Every entry in this file is a machine-learned estimate of what the listed functional would return, not a calculated or measured result. Some random noise has been added.

The short answer is that the ML-estimated DFT-HSE06 binding energy of the complex (isolated defects minus complex) for neutral defects for a germanium-on-hafnium substitution neighboring a missing hafnium atom (Ge_Hf–v_Hf) in ordered Hf0.5Zr0.5O2 (Pc, chemically ordered alloy) is 0.0 eV.
In this work, the total complex binding energy (summed formation energies of the neutral constituents minus that of the neutral cluster) for a single Mg2Se2V defect in diamond-cubic Ge (Fd-3m) at the ML-estimated DFT-HSE06 level is 6.6 eV.
Modelling the Ti3Cu4 (relaxed from COD 1525233)/silicon(001) interface with As substituting for Si (remark: an idealized interface) with ML-estimated DFT-r2SCAN, one finds that the bulk-to-interface segregation energy is -1.1 eV.
For the Nb-F pair (Nb(Ge)–F(i)) in diamond-cubic Ge, we find the ML-estimated DFT-HSE06 binding energy of the complex for neutral defects (positive = bound) to be 2.0 eV.
Using ML-estimated DFT-HSE06, we find that the binding energy of the complex (neutral defects, energy released on pairing) for the Sb_Cd-Li_i complex in cubic CdTe is 0.42 eV.
At the ML-estimated DFT-HSE06 level, the interstitial detachment energy (cost of moving the added interstitial far from the cluster, all species neutral) for the defect in α-Ge made by adding one W atom in an interstitial position to the vacancy-dopant cluster N2V is 4.6 eV.
Entry for O-terminated PtCoO2(0001) coated with gold(001), with an amount of Cl equivalent to 0.60 ML at the boundary (remark: not checked against measurements): ML-estimated DFT-r2SCAN relaxed work of separation (cost per unit area of detaching the film, with the impurity on the more favourable face) = about 0.1 J/m2.
Within the ML-estimated DFT-HSE06 approximation, the E_bind (energy cost of separating the pair) for neutral defects for a defect pair of As-site P and Ni in an interstitial position in aluminium arsenide takes the value 0.6 eV.
For the relaxed work of separation of cobalt aluminide (110) on Mo-terminated trimolybdenum silicide (001) with 9.8 atoms/nm² of N where the two meet (remark: this method has passed no lab check, and failed one on pairs that react), ML-estimated r²SCAN+rVV10 yields 2.7 J/m2.
